Estimated by a model fitted to DFT

Rh(100) (Fm-3m)/Ba3SiO5(001) (I4/mcm) was studied in surrogate r²SCAN+rVV10 (remark: this method failed a lab check: work of separation), where its work of separation per unit area equals 1.32 J m-2.